Machine-learning estimates, not calculations

{"formula": "α-Al2O3", "case": "Si in place of one Al atom paired with substitutional Sn on the Al sublattice", "xc": "ML-HSE06", "remark": "shallow levels aren't counted", "+2/0 level relative to the VBM [eV]": 5.28}
{"formula": "cubic BN", "case": "substitutional C on the N sublattice next to interstitial Li", "xc": "estimated HSE06", "Fermi-level-dependent binding energy at the valence band's top [eV]": 0.19}
{"formula": "diamond cubic Si", "case": "complex of chromium on the silicon site and a carbon atom at an interstitial site", "xc": "surrogate HSE06", "remark": "shallow levels aren't counted", "transition level below conduction band (+1/0) [eV]": 0.76}
{"formula": "MoS2", "case": "Ga(i) in the -1 charge state, bulk 2H", "xc": "estimated r2SCAN", "long-range migration barrier [eV]": 1.23}
{"formula": "β-Si3N4", "case": "Ti occupying one Si site as a nearest neighbour of the C_i defect", "xc": "ML-estimated HSE06", "remark": "shallow levels aren't counted", "0/-1 thermodynamic level (from VBM) [eV]": 3.18}
{"formula": "rutile (TiO2)", "case": "O occupying one Ti site and Sb on the Ti sublattice on neighbouring sites", "xc": "ML-predicted HSE06", "binding energy in the neutral charge state [eV]": 0.73}
{"formula": "garnet Y3Al5O12", "case": "Cr interstitial with charge +3", "xc": "surrogate r2SCAN", "diffusion barrier [eV]": 1.24}
{"formula": "monoclinic HfO2", "sg": "P21/c", "case": "complex of Cd on the Hf site and a W atom occupying a Hf site", "xc": "ML-predicted HSE06", "remark": "shallow levels aren't counted", "transition level above valence band (0/-1) [eV]": 3.32}
{"formula": "Hf0.5Zr0.5O2 in hafnia's polar orthorhombic form, with Hf and Zr in alternate (001) planes", "case": "oxygen interstitial beside a zinc atom occupying a zirconium site", "xc": "ML-estimated HSE06", "binding energy at E_F = the host's own trapped hole's level [eV]": 1.12}
{"formula": "SiC", "sg": "P63mc", "case": "P_int carrying total charge +1, 4H", "xc": "ML-estimated r2SCAN", "long-range migration barrier [eV]": 1.54}
{"formula": "α-GaN", "case": "Ag_Ga-Fe_Ga complex", "xc": "estimated HSE06", "binding energy (attraction positive) for Ag_Ga(+1) + Fe_Ga(0) → Ag_Ga–Fe_Ga(+1) [eV]": 0.32}
{"formula": "zinc-blende InP", "sg": "F-43m", "case": "interstitial K paired with a K atom at an interstitial site", "xc": "ML-predicted HSE06", "defect-pair binding energy for K_i(+1) + K_i(+1) → K_i–K_i(+2) [eV]": -0.28}
{"formula": "baddeleyite (ZrO2)", "case": "yttrium at a zirconium site beside phosphorus substituting for oxygen", "xc": "surrogate HSE06", "remark": "shallow levels aren't counted", "energy of the 0/-2 transition above the valence band top [eV]": 2.8}
{"formula": "romarchite (SnO)", "case": "Be on Sn's site next to Na on Sn's site", "xc": "ML-HSE06", "binding energy of the complex formed via Be_Sn(0) + Na_Sn(-1) → Be_Sn–Na_Sn(-1) [eV]": 0.36}
{"formula": "cuprite Cu2O", "case": "+2 state of the Ti interstitial", "xc": "estimated HSE06", "long-range migration barrier [eV]": 0.74}
{"formula": "zinc-blende AlAs", "case": "Sb_Al-H_i pair", "xc": "ML-HSE06", "binding energy in the neutral charge state [eV]": 1.68}
{"formula": "bixbyite In2O3", "sg": "Ia-3", "case": "substitutional Si on the In site in the first coordination shell of Se substituting for O", "xc": "ML-estimated HSE06", "binding energy of the pair in charge state +7 [eV]": -0.1}
{"formula": "zircon-type ZrSiO4", "case": "P on Si's site next to Sn on Zr's site", "xc": "surrogate HSE06", "remark": "shallow levels aren't counted", "thermodynamic charge transition level (-1/-3) from the valence band [eV]": 5.98}
{"formula": "ZnTe", "sg": "F-43m", "case": "As migration by the vacancy mechanism, zinc-blende, on Zn's site, paired with a vacancy of Zn, charge +1", "xc": "ML-HSE06", "energy barrier for diffusion (excluding formation) [eV]": 2.01}
{"formula": "La2O3", "sg": "P-3m1", "case": "Zr in interstitial configuration, q = +4, hexagonal", "xc": "ML-r2SCAN", "migration enthalpy [eV]": 1.82}
{"formula": "α-quartz SiO2", "case": "Ca on Si's site next to N on O's site", "xc": "surrogate HSE06", "remark": "shallow levels aren't counted", "transition level below conduction band (-1/-2) [eV]": 2.92}
{"formula": "In0.5Ga0.5As, with In and Ga in alternate (001) planes (the real alloy is mostly random)", "case": "B(i)(-1)", "xc": "surrogate r2SCAN", "migration energy [eV]": 0.97}
{"formula": "β-Ga2O3", "case": "complex of W at a site normally held by Ga and the Sr-on-Ga substitution at nearest-neighbour separation", "xc": "ML-predicted HSE06", "pair binding energy at total charge +2 [eV]": 1.28}
{"formula": "wurtzite AlN", "case": "Hf on the Al sublattice as a nearest neighbour of substitutional As on the Al site", "xc": "ML-HSE06", "remark": "shallow levels aren't counted", "+1/-1 level relative to the VBM [eV]": 4.31}